Estimates for ideal, clean interfaces

Q: What does ML-r2SCAN+rVV10 give for Fd-3m YNi2(111) deposited on R-3m PdCoO2(0001)?
A: The work per unit area to separate the interface into two free surfaces is 5.02 J/m².

Q: What does ML-r2SCAN+rVV10 give for P4/mmm TiAl(001) deposited on Im-3m Fe(100)?
A: The work per unit area to separate the interface into two free surfaces is 5.65 J/m².

Task: estimate the ML-r2SCAN+rVV10 result for Fm-3m PtSn2(110) deposited on Pm-3m KZnF3(110) (remark: this method failed a lab check: work of separation).
Answer: work per unit area to separate the interface into two free surfaces 0.41 J/m²

Q: What does ML-r2SCAN+rVV10 give for I41/amd CaCrO4(101) deposited on P4/nmm LaOF(100)?
A: The work per unit area to separate the interface into two free surfaces is 1.1 J/m².

Task: estimate the ML-r2SCAN+rVV10 result for I4/mcm Zr2Si(001) deposited on R-3m Ba2PCl(10-14) (remark: this method failed a lab check: work of separation).
Answer: work per unit area to separate the interface into two free surfaces 1.37 J/m²

Task: estimate the ML-r2SCAN+rVV10 result for Im-3m Cs(100) on Fm-3m PmPo(100).
Answer: work per unit area to separate the interface into two free surfaces 0.46 J/m²

Q: What does ML-r2SCAN+rVV10 give for P21/c Ba3As14(010) deposited on R-3m RbHoSe2(10-11)?
A: The work per unit area to separate the interface into two free surfaces is 0.49 J/m².

Task: estimate the ML-r2SCAN+rVV10 result for F-43m SiC(100) deposited on Fd-3m Si(100).
Answer: work per unit area to separate the interface into two free surfaces 4.2 J/m²

Task: estimate the ML-r2SCAN+rVV10 result for Fm-3m MnSe(100) deposited on P21/c LaTaO4(100).
Answer: work per unit area to separate the interface into two free surfaces 1.03 J/m²

Q: What does ML-r2SCAN+rVV10 give for Rh(111)/MoN(10−10) (remark: this method has passed no lab check, and failed one on pairs that react)?
A: The reversible work per unit area to separate the interface into two free surfaces is 3.41 J/m².

Task: estimate the ML-r2SCAN+rVV10 result for Pnma IrGe(101) deposited on Pnma MgB4(100) (remark: this method failed a lab check: work of separation).
Answer: work per unit area to separate the interface into two free surfaces 2.18 J/m²

Q: What does ML-r2SCAN+rVV10 give for P4/nmm ZrSiS(001) on P63/mmc Mg(10-11)?
A: The work per unit area to separate the interface into two free surfaces is 0.88 J/m².